Machine-learning estimates, not calculations

crystal, symmetry, system, functional, result
wurtzite GaN, -, interstitial F in charge state +1, surrogate r2SCAN, rate-limiting migration barrier 1.71 eV
ZnS, F-43m, "Y_Zn-V_Zn pair in charge state -1, zinc-blende", ML-predicted r2SCAN, diffusion barrier 1.71 eV